Estimates from a network trained on simulations for real and hypothetical materials (not first-principles results)

Calculations on O on N's site in C6H5Cu2N5 (space group P21/c) (in the growth that favours it most) with ML-r²SCAN with HSE06 band edges (remark: further charges may be stable) yield a formation energy for E_F in the middle of the band gap of 1.78 eV.
With ML-r²SCAN+rVV10 with HSE06 band edges, we obtain for a scandium vacancy in Ba2 S6 Sc1 U1 (space group P21/c) (in the growth that favours it most) (remark: further charges may be stable) a formation energy for E_F in the middle of the band gap of 1.81 eV.
Calculations on bismuth at a substitutional site in Te (space group P3121) (in the growth that favours it most) with ML-r²SCAN+rVV10 with HSE06 band edges (remark: further charges may be stable) yield a formation energy for E_F in the middle of the band gap of 0.38 eV.
With an ML model of the study of a defect (r²SCAN, against HSE06's band edges), we obtain for a substitutional holmium impurity at the strontium site in Hf1 O4 Sr2 (space group I4/mmm) (remark: further charges may be stable) an energy of formation of the defect with the Fermi energy at the gap centre, in the growth limit that favours it of -0.68 eV.
Calculations on a nickel self-interstitial in Ba1 Ni3 Se4 (space group P21/m) (in the growth that favours it most) with ML-r²SCAN+rVV10 with HSE06 band edges (remark: further charges may be stable) yield a formation energy for E_F in the middle of the band gap of 1.01 eV.
With ML-r²SCAN with HSE06 band edges, we obtain for a substitutional nitrogen impurity at the sulfur site in S3 Y2 (space group P-1) (in the growth that favours it most) (remark: further charges may be stable) a formation energy for E_F in the middle of the band gap of 1.57 eV.
With ML-r²SCAN with HSE06 band edges, we obtain for Mg on Ga's site in Ga2O3 (space group C2/m) (in the growth that favours it most) (remark: further charges may be stable) a formation energy for E_F in the middle of the band gap of 1.07 eV.
Calculations on a substitutional antimony impurity at the germanium site in Ag2 Ge1 Se4 Zn1 (space group I-4) (in the growth that favours it most) with ML-r²SCAN with HSE06 band edges (remark: further charges may be stable) yield a formation energy for E_F in the middle of the band gap of 0.75 eV.
Calculations on a substitutional antimony impurity at the germanium site in Ca1 Ge2 O5 (space group Pbam) (in the growth that favours it most) with ML-r²SCAN with HSE06 band edges (remark: further charges may be stable) yield a formation energy for E_F in the middle of the band gap of -0.37 eV.
Calculations on a phosphorus vacancy in P3 Si1 Y1 (space group Pmc21) (in the growth that favours it most) with ML-r²SCAN with HSE06 band edges (remark: further charges may be stable) yield a formation energy for E_F in the middle of the band gap of 1.58 eV.
Calculations on a silver self-interstitial in Ag3 K3 P2 (space group R-3m) (in the growth that favours it most) with ML-r²SCAN+rVV10 with HSE06 band edges (remark: further charges may be stable) yield a formation energy for E_F in the middle of the band gap of 1.64 eV.
With ML-r²SCAN+rVV10 with HSE06 band edges, we obtain for antisite thallium on the selenium sublattice in Li2 S1 Se3 Tl2 (space group C2) (in the growth that favours it most) (remark: further charges may be stable) a formation energy for E_F in the middle of the band gap of 1.36 eV.
With ML-r²SCAN with HSE06 band edges, we obtain for La on Ca's site in CaIn2O4 (space group Cmcm) (in the growth that favours it most) (remark: further charges may be stable) a formation energy for E_F in the middle of the band gap of -1.25 eV.
With ML-r²SCAN with HSE06 band edges, we obtain for a substitutional tin impurity at the phosphorus site in P4 Sr3 Y2 (space group Pbcn) (in the growth that favours it most) (remark: further charges may be stable) a formation energy for E_F in the middle of the band gap of 1.08 eV.
Calculations on Li on Zn's site in Mg5ZnO6 (space group C2/m) (in the growth that favours it most) with ML-r²SCAN with HSE06 band edges (remark: further charges may be stable) yield a formation energy for E_F in the middle of the band gap of -0.90 eV.
With ML-r²SCAN with HSE06 band edges, we obtain for interstitial H in CsNbAl2O6 (space group Pmn21) (in the growth that favours it most) (remark: further charges may be stable) a formation energy for E_F in the middle of the band gap of 0.22 eV.